{"formula": "Cmcm ScGe(010) on Fm-3m GeTe(100)", "xc": "ML-r²SCAN+rVV10 with HSE06 band edges", "remark": "this method failed a lab check", "electron barrier [eV]": 0.18}